Estimated by a model fitted to DFT

| crystal | method | interfacial work of separation [J/m²] |
|---|---|---|
| hexagonal Ta2AlC(0001) on a hexagonal TaSi2(0001) substrate | ML-estimated r²SCAN+rVV10 | 5.29 |
| hexagonal TaSi2(10-10) on a hexagonal Ru(10-11) substrate | ML-estimated r²SCAN+rVV10 | 5.02 |
| tetragonal Y2BiO2(001) on an orthorhombic FeB(210) substrate | ML-estimated r²SCAN+rVV10 | 2.71 |
| CrB-type NiB(110) on an ε-Ni3N(10-11) substrate | ML-estimated r²SCAN+rVV10 | 4.3 |